Estimates for ideal, clean interfaces

cubic perovskite RbCaF3(110) with a body-centered cubic Mo(100) overlayer by ML-predicted r2SCAN+rVV10 (remark: this method failed a lab check: work of separation) → work of separation 0.93 J/m²
rhombohedral Al2O3(0001) with a hexagonal Y5Ge3(0001) overlayer by ML-predicted r2SCAN+rVV10 (remark: this method failed a lab check: work of separation) → work of separation 2.78 J/m²